At the ML-r2SCAN+rVV10 level, a (114)-oriented surface of TaMnSi₄ (No. 123) shows a mean tensile surface stress (τ11 + τ22)/2 of 2.00 N/m.